## La2Rh2GeSb (P4mm)
ML-r²SCAN results
formation enthalpy: -1.02 eV per atom

## Y3ONS2 (C2/m)
ML-HSE results
predicted Eg: 3.22 eV

## Sr3Al2(SeO3)6 (P-3m1, No. 164), at 300 kelvin
ML-r²SCAN results
lattice thermal conductivity κl in the absence of isotopic disorder: 2.29 W/(m K)

## Ni2CoO4 (Fd-3m)
ML-r²SCAN+U+rVV10 results
bulk elastic modulus: 203 GPa

## Sr3LaSb13Te11Se10 (C2/c), (110) surface
ML-r²SCAN+rVV10 results
ionization potential: 4.95 eV

## C20H18O2 (P-1, No. 2)
ML-r²SCAN+rVV10 results
CBM effective mass: 4.7 m_e

## Al (110)/monolayer ZrS3 junction
ML-r²SCAN+rVV10 results
unrelaxed W_sep: 1.38 J/m2

## MgFe3 (I4/mmm, No. 139), (112) slab
an ML model of the study of adsorption in HSE06 (starting from r²SCAN's structures) results
HSE06-calculated hydrogen adsorption energy ΔE_H: -0.83 eV

## Al3Sc (111)–tungsten carbide-structured MoC (10−10) interface
ML-r²SCAN+rVV10 results
remark: this method failed a lab check
interfacial cleavage energy: 3.86 J/m2

## ScMgZrCu (P4mm, No. 99), (001) slab
ML-r²SCAN results
ΔE_ads(OOH) at the r²SCAN level: 1.74 eV

## Ca3Ga3P5 (R-3c, No. 167)
ML-r²SCAN and r²SCAN+rVV10 results
static dielectric constant: 17.1

## BiInO3 (Cm)
ML-r²SCAN results
static dielectric constant: 26.5

## AgC3O3N3H3Cl (P63/mmc, No. 194)
ML-r²SCAN results
CBM effective mass: 2.8 m_e

## LaAuO3 (Pm-3m)
ML-r²SCAN results
high-frequency dielectric constant ε∞ (r2SCAN): 7.33

## Ca3SO6 (P21/c, No. 14)
ML-r²SCAN, quasi-harmonic to first order results
average linear CTE at 300 K (r2SCAN): 10.6 10⁻⁶/K

## BaSrCa2Sb2O (I4mm, No. 107), substitutional K on the Ba site (KBa)
ML-r²SCAN with HSE06 band edges results
remark: further charges may be stable
trap level Et − Ev (0/-): 0.00 eV